According to ML-HSE06 with spin–orbit coupling, the Ga0.75In0.25As/In0.75Al0.25As0.5625Sb0.4375 interface (substrate: GaAs(001)) (remark: this method failed a lab check) has a ΔE_c (In0.75Al0.25As0.5625Sb0.4375 relative to In0.25Ga0.75As) of 0.07 eV.

According to ML-HSE06 with spin–orbit coupling, the Ga0.1875In0.8125As/In0.0625Ga0.9375As0.875P0.125 interface (substrate: GaAs(001)) (remark: this method failed a lab check) has a ΔE_c (In0.0625Ga0.9375As0.875P0.125 relative to In0.8125Ga0.1875As) of 0.54 eV.